Formula, Symmetry, Functional, Plasmonic quality factor −ε_1/ε_2 at 633 nm
Mg4NiPd2, "C2/m, no. 12", ML-r²SCAN, 0.74